Surrogate-model predictions

crystal, case, functional, result
bulk hexagonal BN, nearest-neighbour configuration of Ge occupying one B site and La substituting for B, surrogate HSE06, binding energy for E_F pinned at the conduction band's bottom 0.38 eV
beta-Ga2O3, complex of Be in place of one Ga atom and a Te_O substitution, estimated HSE06, charge-conserving binding energy for Be_Ga(-1) + Te_O(0) → Be_Ga–Te_O(-1) 0.76 eV